Yes — the room-temperature ML-estimated elastic constant C13 of the hafnium boride HfB$_3$ is 120 gigapascals.